LiSr<sub>4</sub>Si<sub>4</sub>P<sub>8</sub>F (P4nc, #104)
functional: ML-r2SCAN meta-GGA
mean longitudinal polar phonon: 32.4 meV

SrPbSnO4 (P212121)
functional: ML-r2SCAN meta-GGA
mean longitudinal polar phonon: 48.1 meV

FrClO<sub>2</sub>F<sub>2</sub> (Pca2<sub>1</sub>, #29)
functional: ML-r2SCAN meta-GGA
mean longitudinal polar phonon: 22.4 meV

HfO(SO<sub>4</sub>) (Pnma, #62)
functional: ML-r2SCAN meta-GGA
mean longitudinal polar phonon: 70.1 meV